Estimates, from a fitted model

# ML-estimated bulk modulus [GPa]; ML-estimated heat conductivity [W/(cm K)]; ML-estimated formation enthalpy [eV/atom]
LiCaF₃ | 75, 0.0376, -3.82
Pt₂W₃N | 380, 0.152, -0.27
NiSnAs₂ (I-42d, no. 122) | 81, 0.167, -0.22
NiN₂ | 208, 0.319, 0.24
Ba₀.₉₂Ni₄Sb₂.₄₉Sn₉.₅₁ | 84, 0.168, -0.32
CsSiGaO₄ (Pbcm, no. 57) | 44.6, 0.0233, -2.70
FFeKO₄Se (P-1, no. 2) | 40.7, 0.0221, -1.67
Ba₃Sr₂Si₂N₆ | 78, 0.0160, -1.15
Rb₃Cr₀.₉₇Mo₀.₀₃O₈ | 29.0, 0.0108, -1.29
ScV0.04As0.96O4 | 167, 0.079, -2.58
Cs₂Mg₂TiS₃O₁₄ | 51, 0.0177, -2.27
ZnCo (Pm-3m, no. 221) | 148, 0.463, -0.10
PdMo₂ | 245, 0.385, -0.03
C3Cr0.21Fe6.79 | 200, 0.119, 0.04
SnFe₂Se₃ | 38.9, 0.0180, -0.37
AsH₃OF₆ | 13.7, 0.0117, -1.83
PC | 109, 0.96, 0.12
Bi₂B₄O₉ | 44.9, 0.0281, -2.21
P₂Ni₃S₈ | 28.0, 0.0351, -0.42
Zr₂.₂Ni₂Se₀.₈ | 133, 0.0447, -0.79
LuMn₇O₁₂ | 180, 0.0424, -2.26
CsBaV₃H₃Cl₃O₆ | 37.4, 0.0194, -2.17
Ba2TiZnSi3O11 | 95, 0.0186, -3.13
Na₂O₅SiZn₂ | 82, 0.0332, -2.33